Estimated by a model fitted to DFT

Q: What does estimated r²SCAN+rVV10 give for SrMg₂N₂(0001) (P3̄m1) on a CaSO₄(001) (Cmcm) substrate?
A: The work of separation (WoS) is 0.56 J/m^2.

Task: estimate the estimated r²SCAN+rVV10 result for Fm-3m Ar(111) on P63mc InN(11-20).
Answer: work of separation (WoS) 0.16 J/m^2

Task: estimate the estimated r²SCAN+rVV10 result for Ir(100) (Fm3̄m) on a Mo₂C(111) (Pbcn) substrate.
Answer: work of separation (WoS) 5.27 J/m^2

Task: estimate the estimated r²SCAN+rVV10 result for YB₂(101̄0) (P6/mmm) on a Pt₂Si(100) (I4/mmm) substrate.
Answer: work of separation (WoS) 3.99 J/m^2

Task: estimate the estimated r²SCAN+rVV10 result for ScB₂(0001) (P6/mmm) on a Te₂O₅(100) (P2₁) substrate (remark: this method failed a lab check: work of separation).
Answer: work of separation (WoS) 6.17 J/m^2

Q: What does estimated r²SCAN+rVV10 give for MgPd(110) (Pm3̄m) on a SnF₃(110) (Fm3̄m) substrate (remark: this method failed a lab check: work of separation)?
A: The work of separation (WoS) is 1.82 J/m^2.

Q: What does estimated r²SCAN+rVV10 give for Ru(101̄0) (P6₃/mmc) on a PrMg(100) (Pm3̄m) substrate?
A: The work of separation (WoS) is 3.86 J/m^2.

Q: What does estimated r²SCAN+rVV10 give for Mg(0001) (P6₃/mmc) on an Ac(110) (Fm3̄m) substrate?
A: The work of separation (WoS) is 1.27 J/m^2.

Task: estimate the estimated r²SCAN+rVV10 result for LaYO₃(100) (Pnma) on a PbTiO₃(100) (P4mm) substrate.
Answer: work of separation (WoS) 1.89 J/m^2

Task: estimate the estimated r²SCAN+rVV10 result for YAg(111) (Pm3̄m) on an YSi(010) (Cmcm) substrate.
Answer: work of separation (WoS) 2.01 J/m^2

Q: What does estimated r²SCAN+rVV10 give for Fe₃Al₂Si₄(001) (Cmcm) on a NbPd₃(112) (I4/mmm) substrate?
A: The work of separation (WoS) is 3.81 J/m^2.

Q: What does estimated r²SCAN+rVV10 give for YH₂(110) (Fm3̄m) on a ZrO₂(110) (Fm3̄m) substrate (remark: this method failed a lab check: work of separation)?
A: The work of separation (WoS) is 2.97 J/m^2.

Q: What does estimated r²SCAN+rVV10 give for PrMg₂(100) (Fd3̄m) on a SnO(001) (P4/nmm) substrate (remark: this method failed a lab check: work of separation)?
A: The work of separation (WoS) is 1.05 J/m^2.

Task: estimate the estimated r²SCAN+rVV10 result for ZnV₂O₆(201) (C2/m) on an AgScSe₂(101̄0) (P3̄m1) substrate.
Answer: work of separation (WoS) 0.82 J/m^2

Task: estimate the estimated r²SCAN+rVV10 result for Hf₂Ge(101) (I4/mcm) on a Cs₂HgO₂(001) (I4/mmm) substrate (remark: this method failed a lab check: work of separation).
Answer: work of separation (WoS) 1.62 J/m^2

Task: estimate the estimated r²SCAN+rVV10 result for Fm-3m Ac(111) on C2/m CuAl(001).
Answer: work of separation (WoS) 2.65 J/m^2

Q: What does estimated r²SCAN+rVV10 give for CoSi₂(111) (Fm3̄m) on a RuAl₂(111) (Fddd) substrate (remark: this method failed a lab check: work of separation)?
A: The work of separation (WoS) is 2.75 J/m^2.

Q: What does estimated r²SCAN+rVV10 give for NbP(001) (I4₁md) on a LaRh₂(100) (Fd3̄m) substrate?
A: The work of separation (WoS) is 3.61 J/m^2.

Task: estimate the estimated r²SCAN+rVV10 result for NbGe₂(0001) (P6₂22) on a RuAl(111) (Pm3̄m) substrate.
Answer: work of separation (WoS) 4.47 J/m^2

Task: estimate the estimated r²SCAN+rVV10 result for Ti₅Si₄(101) (P4₁2₁2) on a PtS(101) (P4₂/mmc) substrate (remark: this method failed a lab check: work of separation).
Answer: work of separation (WoS) 2.8 J/m^2

Task: estimate the estimated r²SCAN+rVV10 result for Li₂CO₃(001) covered by Au(001) (remark: this method failed a lab check: a work of adhesion's change between two substrates).
Answer: interfacial cleavage energy 0.45 J/m^2

Q: What does estimated r²SCAN+rVV10 give for GeO₂(101) (P4₂/mnm) on a ZnV₂O₆(001) (C2/m) substrate?
A: The work of separation (WoS) is 1.43 J/m^2.

Task: estimate the estimated r²SCAN+rVV10 result for ScNi₂(110) (Fd3̄m) on a Co(100) (Fm3̄m) substrate.
Answer: work of separation (WoS) 4.05 J/m^2

Q: What does estimated r²SCAN+rVV10 give for Pd(111) on Nb2C(01−11) (anti-CdI2 structure) (remark: this method has passed no lab check, and failed one on pairs that react)?
A: The interfacial cleavage energy is 4.26 J/m^2.